| Compound | Symmetry | Method | Drude plasma energy ħΩ_p [eV] |
|---|---|---|---|
| S2AgGa | P4/mmm | ML-r2SCAN | 2.46 |
| Cs6Zn9Ni6RuPt17 | P4/m | ML-r2SCAN | 2.27 |
| Ca6NP | C2/m | ML-r2SCAN+rVV10 | 2.23 |
| CaIr3Ti2 | P4/mmm | ML-r2SCAN | 3.87 |
| NbSiZr | P-62m | ML-r2SCAN | 2.61 |
| Co6DyGe6 | I4/m | ML-r2SCAN | 2.22 |
| BNi2Rh | Cmcm | ML-r2SCAN | 4.09 |
| Al3Cu7La2 | Pmm2 | ML-r2SCAN | 4.10 |
| FeIr6Pt2 | Cm | ML-r2SCAN | 3.65 |
| AuNbPtTa | P4mm | ML-r2SCAN | 4.45 |
| GaLu4Te3 | I422 | ML-r2SCAN | 3.40 |
| Ge6Ni8Pd3Te4 | P-6m2 | ML-r2SCAN | 3.95 |
| Cu7Ni10Zn5 | P-1 | ML-r2SCAN | 4.68 |
| Au8CuIr2TiY4 | P3m1 | ML-r2SCAN | 3.10 |
| Al2PtRu | P4/mmm | ML-r2SCAN | 5.00 |
| CuGa4Ni | Cmcm | ML-r2SCAN | 6.29 |
| ScZrAsTe3 | Pmmm | ML-r2SCAN | 2.53 |
| MnNi4Zn3 | R-3m | ML-r2SCAN | 5.48 |
| TaPd5 | Cmmm | ML-r2SCAN | 3.86 |
| Hf6NiRh5 | Fm-3m | ML-r2SCAN | 5.03 |
| AsGeSe2Y4 | P2/m | ML-r2SCAN | 3.85 |
| Au6GeZn2 | C2/m | ML-r2SCAN | 6.40 |
| GeInNa2Se4 | Pmn21 | ML-r2SCAN+rVV10 | 2.30 |
| C3Fe2La3Si2 | I4/mmm | ML-r2SCAN | 2.00 |